## In2CoP (P4mm)
ML-r2SCAN+rVV10 results
reflectance (450 nm): 54.0 %

## Rb₃PaF₈ (I4/mmm, no. 139)
ML-hybrid DFT (HSE06) results
estimated least direct gap with spin-orbit coupling: 6.56 eV

## Y4Al3Si2BC2 (C2/m)
ML-DFT (r2SCAN) results
permittivity at 633 nm (ε1): 6.1

## Co₃Mn₂Zn₃ (Immm, no. 71)
ML-DFT (r2SCAN) results
log moment slope with log volume: 0.64

## WFe3Se2 (P4/mmm)
ML-DFT (r2SCAN) results
log moment slope with log volume: 0.54

## Sr₂TbGaBi₄ (Immm, no. 71)
ML-r2SCAN+rVV10 results
unscreened plasma energy of free electrons: 4.02 eV

## KGa2Se3 (R-3m)
ML-r2SCAN shifted to the HSE06 gap results
birefringence at 589 nm: 0.187

## Sr₃Ca₂Mg₇ (R3̄m, no. 166)
ML-DFT (r2SCAN) results
Young's modulus: 35.2 GPa

## Cu₉Pd₁₀Ir₈ (R3, no. 146)
ML-DFT (r2SCAN) results
lead of parallel spins over the best other order: 1 meV per magnetic atom

## LaYPd4 (Cmmm)
ML-DFT (r2SCAN) results
interband ε2 (5 eV): 8.24

## CH₈BAgN₂O (C2/c, no. 15)
ML-r2SCAN with spin–orbit coupling results
valence spin splitting coefficient α: 0.0000 eV Å

## YIn₁₁ (I4₁/amd, no. 141)
ML-DFT (r2SCAN) results
interband ε2 (1 eV): 94